Neural-network predictions for known or invented materials (not calculations).

With ML-r2SCAN+rVV10, we obtain for Mg3BeSe4 [#10] a mean lattice thermal conductivity with one isotope of each element at 300 K by the Boltzmann equation in r2SCAN of 4.4 W/(m K).